Machine-learning estimates (not calculations).

When monoclinic Li5VO5 (C2/m) is calculated with ML-r²SCAN, the highest LO frequency of the IR-active modes is 846 cm⁻¹.